Values estimated by a neural network (not calculations).

ML-r2SCAN+rVV10 gives the (101) surface plane of calcium copper oxide CaCuO$_{2}$ [Pnma, No. 62] an ionization potential of 3.7 eV.

ML-r2SCAN meta-GGA gives intermetallic Y$_{3}$Zn$_{9}$Al$_{2}$ [Immm, No. 71] an intraband plasma frequency of 4.1 eV.

ML-r2SCAN+rVV10 predicts that C$_{4}$H$_{14}$PbF$_{2}$N$_{2}$O$_{5}$S [P2$_{1}$, No. 4] has a modulus of rigidity (G) of 11 GPa.

ML-DD-RSH-CAM gives V on Al's site in ZnAl2S4 [Fd-3m] (remark: further charges may be stable) a (+1/0) donor level above the valence band of 0.5 eV.

ML-r2SCAN+rVV10 with HSE06 band edges predicts that orthorhombic Ni$_{3}$B(001) deposited on hexagonal AlN(0001)A (remark: this method failed a lab check) has a barrier height Φ$_{Bn}$ of 3.1 eV.

ML-r2SCAN+rVV10 with HSE06 band edges gives interstitial H in Fr2NaErCl6 [Fm-3m] (in the growth that favours it most) (remark: further charges may be stable) a ΔH$_{f}$ (E$_{F}$ = E$_{VBM}$ + E$_{g}$/2) of 2.4 eV.

ML-r2SCAN meta-GGA predicts that intermetallic Ti$_{2}$Pd$_{17}$ [R-3m, No. 166] has a modulus of rigidity (G) of 59 GPa.

ML-r2SCAN meta-GGA gives Ir$_{2}$SiO$_{6}$ [Pnma, No. 62] a bulk modulus B$_{0}$ of 240 GPa.

ML-r2SCAN meta-GGA predicts that the ruthenium niobium oxide RuNb$_{8}$O$_{9}$ [Pmmm, No. 47] has an estimated band gap of 0.0 eV.

ML-DFT (PBEsol) predicts that the yttrium titanium nitride Y$_{12}$Ti$_{5}$N$_{5}$ [Pmma, No. 51] has a modulus of rigidity (G) of 48 GPa.

ML-r2SCAN+rVV10 predicts that I41md NbAs(001) on Fm-3m Th(100) (remark: this method failed a lab check) has a work of separation W$_{sep}$ of 3.4 J m-2.

ML-r2SCAN meta-GGA predicts that LaYSeS [R3m, No. 160] has an enthalpy of formation of -2.3 eV atom⁻¹.

ML-r2SCAN+U+rVV10 predicts that WTeS$_{6}$ [P4/mbm, No. 127] has a bulk modulus B$_{0}$ of 24 GPa.

ML-r2SCAN+rVV10 gives a cubic MgO(100)/cubic LiGa(111) stack, lattice match 2 (remark: this method failed a lab check) a work of separation W$_{sep}$ of 0.7 J m-2.

ML-r2SCAN+rVV10 gives Mn$_{3}$GeC [Pm-3m, No. 221] a modulus of rigidity (G) of 73 GPa.

ML-r2SCAN+rVV10 predicts that amorphous Sb43Sn24Ge20Ni13 oxide (remark: a learned potential made the glass) has an E$_{form}$ of -1.6 eV atom⁻¹.